Properties predicted by machine learning for real and hypothetical materials (not calculations):

TiB (210) with a CoCr2O4 (100) overlayer
functional: ML-r2SCAN+rVV10
remark: this method failed a lab check
work of separation: 3.69 J/m²

TaBeCdBO6 [Cm]
functional: ML-r2SCAN
static dielectric constant: 18.3

ReZr/a-Al2O3
functional: ML-r2SCAN
remark: a learned potential made the glass
unrelaxed work of separation: 3.23 J/m²

monoclinic Bi3AsSe3 [P2_1/m, no. 11], (20-1) face
functional: ML-r2SCAN+rVV10
surface energy: 0.30 J/m²

amorphous Mo46Si41Mg13 oxide
functional: ML-r2SCAN with HSE06's shift
remark: a learned potential made the glass; this method failed a lab check
predicted Tauc gap: 4.23 eV

PrH2 (110) on top of RbPrSe2 (10-14)
functional: ML-r2SCAN+rVV10 with HSE06 band edges
remark: this method failed a lab check; 4f levels left out
electron barrier: 0.13 eV

orthorhombic NaNb15N16 [Fmm2, no. 42], (130) face
functional: an ML model of the study of adsorption in HSE06 (starting from r2SCAN's structures)
adsorption energy of OH by HSE06: -1.85 eV

amorphous Ni8S69Te23
functional: ML-r2SCAN with HSE06's shift
remark: a learned potential made the glass; this method failed a lab check
predicted Tauc gap: 1.24 eV

triclinic Li3Y7Ge2S8 [P-1, no. 2]
functional: ML-r2SCAN
shear modulus: 42.7 GPa

Al(001) on MgCO3(10−14) (calcite structure)
functional: ML-r2SCAN+rVV10 with HSE06 band edges
electron barrier: 2.24 eV

1L antimonene supported on Nb2CS2
functional: ML-r2SCAN+rVV10
unrelaxed work of separation: 0.30 J/m²

AlxGa1−xN (x = 0.25)/In0.0625Al0.25Ga0.6875N heterojunction (substrate: InN(0001))
functional: ML-HSE06+SOC
remark: this method failed a lab check
hole barrier from the first layer into the second: 0.01 eV

P-3m1 HfTe2(0001) on R-3c GaF3(01-12)
functional: ML-r2SCAN+rVV10 with HSE06 band edges
remark: this method failed a lab check
electron barrier: 0.35 eV

orthorhombic KRb2PO4 [Pna2_1, no. 33]
functional: ML-r2SCAN
static dielectric constant: 7.2

B5Fe85Nb7Si3 glass
functional: ML-r2SCAN
remark: a learned potential made the glass
density: 7.60 g/cm³

BaSiF6 (10-10) with a LaBi (100) overlayer
functional: ML-r2SCAN+rVV10
remark: this method failed a lab check
work of separation: 0.40 J/m²

amorphous Al35C40N25 (mass density 3.372 g cm⁻³)
functional: ML-r2SCAN+rVV10
remark: a learned potential made the glass
Young's modulus: 459 GPa

BaHfxSn1−xO3 (x = 0.5)/PbSnO3 heterojunction (substrate: SrTiO3(001))
functional: an ML model of a dielectric-dependent hybrid+SOC
remark: this method failed a lab check
hole barrier from the first layer into the second: -0.98 eV

Ge1−xSnx (x = 0.03125)/Si1−xGex (x = 0.75) heterojunction (substrate: Ge0.9Sn0.1(001))
functional: ML-HSE06+SOC
remark: this method failed a lab check
hole barrier from the first layer into the second: 0.14 eV

orthorhombic Ag8Sb [Cmcm, no. 63], point defect V(Sb)^×, Sb-rich conditions
functional: ML-r2SCAN
formation energy: 0.82 eV

orthorhombic Mg2SnGeN4 [Pmn2_1, no. 31], point defect Ni(Sn)
functional: ML-r2SCAN with HSE06 band edges
remark: further charges may be stable
transition level above valence band (0/-1): 1.38 eV

monolayer SnSe on Pt3Sn(111)
functional: ML-r2SCAN+rVV10
unrelaxed work of separation: 1.59 J/m²

RhGa deposited on GaP (100)
functional: ML-r2SCAN with HSE06 band edges
remark: this method failed a lab check
electron barrier: 1.27 eV

orthorhombic chromium sesquisulfide [Pbcn, no. 60], point defect V(Cr)^×, Cr-rich conditions
functional: ML-r2SCAN
formation energy: 4.33 eV